Surrogate-model predictions

crystal & case & method & pair binding energy at total charge +2 [eV] \\
\hline
α-quartz SiO2 & Se on O's site next to a vacancy of O & ML-HSE06 & 1.12 \\